In0.375Ga0.625As0.4375Sb0.5625/Al0.9375Ga0.0625P heterojunction, pseudomorphic on GaSb(001) / ML-HSE06 with spin–orbit coupling / predicted band gap of In0.375Ga0.625As0.4375Sb0.5625: 0.274 eV
Al0.4375Ga0.5625N/In0.125Al0.5625Ga0.3125N on In0.3125Al0.5625Ga0.125N(0001) / ML-HSE06 with spin–orbit coupling / predicted band gap of Al0.4375Ga0.5625N: 3.57 eV